These calculated values have been blurred a little, so none is exact

Y in place of one Zr atom beside a C atom occupying an O site in HfZrO4 in Pc (an ordered alloy) was studied in approximate HSE06, where its ε(+2/+1) measured down from the conduction band edge equals 2.57 eV.

An empty Ga lattice site in the first coordination shell of one Be atom in place of a host Ga atom in wurtzite GaN was studied in approximate HSE06 (remark: Be_Ga–v_Ga(-4) may not be converged; Be_Ga–v_Ga can rearrange into a lower defect), where its transition level below conduction band (-3/-4) equals 0.3 eV.